Estimates, from a fitted model

For each compound: ML-estimated Debye temperature [K]; ML-estimated coefficient of linear thermal expansion [10⁻⁶/K]; ML-estimated thermal conductivity κ [W m⁻¹ K⁻¹]
magnesium yttrium antimonide (Mg2YSb2) = 280, 13.1, 3.83
silver copper indium sulfide (AgCuIn2S4) = 240, 6.9, 2.06
intermetallic Cu0.54Ni0.06In0.2Sn0.2 = 250, 18.4, 48.5
Ba0.92Ni4Sb10.3Sn1.7 = 250, 13.3, 10.7
intermetallic Li0.9Ni0.1 = 320, 36.4, 50
intermetallic La6Ti2In2Cu7 = 210, 13.9, 5.5
Ir0.58Rh0.36S0.08Se1.92 = 240, 9.5, 3.12
Cr6GaNi6 = 440, 12.8, 7.8
zinc zirconium nickel antimonide (ZnZrNi2Sb2) = 310, 11.8, 3.04
intermetallic Nb0.94W0.06 = 270, 7.3, 39.2
Mn2.15Ir5B1.8P0.2 = 300, 9.3, 9.8
cubic BiSbPd2 [Fm-3m] = 180, 14.4, 27.5
yttrium silver sulfide (YAgS2) = 240, 11.1, 1.17
Pb0.3Ge0.7Se0.2Te0.8 = 180, 15.1, 0.61
iron iridium phosphide (FeIrP) = 320, 10.3, 5.8
orthorhombic neodymium lead sulfide (Nd2PbS5) [Pbam] = 250, 13.9, 1.08
LaCo4P12 = 610, 8.6, 9.0
Re0.55Fe0.45 = 410, 7.5, 19.8
gallium copper selenide (Ga1.92Cu0.08Se2.65) = 240, 10.0, 2.13
barium cobalt antimonide (BaCo2Sb2) = 250, 14.3, 10.8
intermetallic In3ZnNi2 = 290, 14.7, 45.9
samarium palladium silicide (SmPd3Si) = 250, 12.5, 11.0
LiSiIr = 320, 11.3, 13.6
Ag2ZnGeS4 = 250, 6.6, 0.74
YbAgHg4 = 140, 23.8, 25.2
cubic intermetallic V0.57Nb0.43 [Im-3m] = 310, 8.1, 22.8
strontium magnesium germanide (SrMg3Ge2) = 390, 15.7, 3.22
Cd3LaO12Sn4 = 430, 8.5, 3.12
Gd5AgSn3 [P63/mcm] = 200, 13.4, 3.63
LuZnPO = 350, 10.2, 3.89
LiSi0.2Ge0.8AlO4 = 550, 6.9, 4.84
BaMg2As2 [I4/mmm] = 320, 13.5, 4.58